Surrogate-model predictions

{"compound": "HfZrO4", "space_group": "Pc", "system": "cadmium–aluminum complex (Cd_Zr–Al_Hf), ordered alloy", "method": "surrogate DFT-HSE06", "remark": "shallow levels aren't counted", "charge-state transition level (-/3-) referenced to the VBM [eV]": 1.66}
{"compound": "cubic Y2O3", "space_group": "Ia-3", "system": "fluorine–titanium complex (F_i–Ti_Y)", "method": "surrogate DFT-HSE06", "remark": "shallow levels aren't counted", "charge-state transition level (0/-) referenced to the VBM [eV]": 4.08}
{"compound": "CuAu-I ordered InGaAs2", "space_group": "P-4m2", "system": "Fe on In's site next to Si on In's site, an ordered alloy", "method": "ML-estimated DFT-HSE06", "remark": "shallow levels aren't counted", "charge-state transition level (+/0) referenced to the VBM [eV]": 0.13}
{"compound": "GaN", "system": "nitrogen–calcium complex (N_i–Ca_Ga)", "method": "ML-DFT-HSE06", "remark": "shallow levels aren't counted", "charge-state transition level (+/0) referenced to the VBM [eV]": 0.96}